Estimated by a model fitted to DFT

We ran surrogate r2SCAN+rVV10 on Y5Si3(0001) on a Zr(0001) substrate and found that its ideal work of separation is 2.9 J/m².
When ScPt3(110) on an YAg(110) substrate is calculated with surrogate r2SCAN+rVV10, the ideal work of separation is 4.2 J/m².
We ran surrogate r2SCAN+rVV10 on P42/mnm RuO2(100) on Cmc21 Ag2GeS3(100) (remark: this method failed a lab check: work of separation) and found that its ideal work of separation is 0.5 J/m².
We ran surrogate r2SCAN+rVV10 on Hf3Si2(111) on a Pr2O2S(01-11) substrate (remark: this method failed a lab check: work of separation) and found that its ideal work of separation is 1.7 J/m².
When LaCu2(0001) on a TlInS2(10-10) substrate is calculated with surrogate r2SCAN+rVV10 (remark: this method failed a lab check: work of separation), the ideal work of separation is 1.9 J/m².
When Ta2C(0001) on a Nb6C5(110) substrate is calculated with surrogate r2SCAN+rVV10, the ideal work of separation is 4.4 J/m².
We ran surrogate r2SCAN+rVV10 on Pt3Sn(111) on rock salt-structured MgO(001) (remark: this method failed a lab check: a work of adhesion's change between two substrates) and found that its ideal work of separation is 0.8 J/m².
We ran surrogate r2SCAN+rVV10 on I4/mcm Mo5Si3(110) on Pnma NiSi(011) and found that its ideal work of separation is 3.6 J/m².